Estimates from a network trained on simulations for real and hypothetical materials

HfTa₂Si (space group Cmcm)
functional: ML-DFT (r2SCAN)
ħω_p: 3.5 eV

tetragonal Ba₄As₂O (001) on a rhombohedral B (112̄0) substrate
functional: ML-r²SCAN+rVV10 with HSE06 band edges
barrier height for holes going from Ba₄As₂O to B: -0.7 eV